Rough figures, taken from calculations and perturbed at random

Within approximate HSE06, interstitial H beside Al on the Si site in 4H-SiC is found to have a binding energy for E_F pinned at mid-gap of 1.15 eV. Within approximate HSE06, the O_i defect in the first coordination shell of the Si-on-Al substitution in α-Al2O3 is found to have a thermodynamic -1/-3 level above the valence band of 7.21 eV. A nearest-neighbor pair of Ta on the Hf site and a Ba_Hf substitution in m-HfO2 was studied in approximate HSE06 (remark: the host may rearrange around Ba_Hf–Ta_Hf(+1); the host may rearrange around Ba_Hf(0)), where its binding energy of the pair in charge state +1 equals 0.2 eV. Within approximate HSE06, a Ga_Hf substitution next to Mg at a Hf site in HfZrO4 (space group Pc) (an ordered alloy) (remark: the host may rearrange around Ga_Hf–Mg_Hf(+2); the host may rearrange around Ga_Hf–Mg_Hf(+1)) is found to have a transition level above valence band (+2/+1) of 0.58 eV.